A fitted model's guesses for real and hypothetical materials.

ML-r2SCAN run on K2ZrF6 [P-62m] finished: maximum effective transverse piezoelectric stress constant of a clamped thin film = 0.33 C/m2
ML-r2SCAN run on stannite-type Cu2MgSnSe4 finished: maximum effective transverse piezoelectric stress constant of a clamped thin film = 0.13 C/m2
ML-r2SCAN run on Mg4As6ON12 [I-43m] finished: maximum effective transverse piezoelectric stress constant of a clamped thin film = 0.19 C/m2
ML-r²SCAN+rVV10 and r²SCAN run on Ga4SiSb2Se [I-42m] finished: maximum effective transverse piezoelectric stress constant of a clamped thin film = 0.4 C/m2
ML-r²SCAN+rVV10 and r²SCAN run on Ca2MgSbAs [Cmc21] finished: maximum effective transverse piezoelectric stress constant of a clamped thin film = 0.4 C/m2
ML-r²SCAN+rVV10 and r²SCAN run on ordered Na0.5Li0.5AlTe2 [Pc] finished: maximum effective transverse piezoelectric stress constant of a clamped thin film = 0.16 C/m2
ML-r2SCAN run on ZnGeAsP [Cc] finished: maximum effective transverse piezoelectric stress constant of a clamped thin film = 0.15 C/m2
ML-r2SCAN run on SrSiWO6 [P312] finished: maximum effective transverse piezoelectric stress constant of a clamped thin film = 0.6 C/m2
ML-r²SCAN+rVV10 and r²SCAN run on AgAl5Se8 [P-42m] finished: maximum effective transverse piezoelectric stress constant of a clamped thin film = 0.13 C/m2
ML-r2SCAN run on NaYbP2O7 [P21] finished: maximum effective transverse piezoelectric stress constant of a clamped thin film = 0.36 C/m2
ML-r²SCAN+rVV10 and r²SCAN run on Th3P4-type Th3As4 finished: maximum effective transverse piezoelectric stress constant of a clamped thin film = 0.5 C/m2
ML-r2SCAN run on TaOF3 [P212121] finished: maximum effective transverse piezoelectric stress constant of a clamped thin film = 0.4 C/m2
ML-r2SCAN run on CaSiTeO6 [P312] finished: maximum effective transverse piezoelectric stress constant of a clamped thin film = 0.31 C/m2
ML-r2SCAN run on Zr2Pt2InSb [I-42d] finished: maximum effective transverse piezoelectric stress constant of a clamped thin film = 0.08 C/m2
ML-r²SCAN+rVV10 and r²SCAN run on Cs3Si5Ag3As12Se6 [Pm] finished: maximum effective transverse piezoelectric stress constant of a clamped thin film = 0.17 C/m2
ML-r2SCAN run on GeV2O6 [Cc] finished: maximum effective transverse piezoelectric stress constant of a clamped thin film = 1.1 C/m2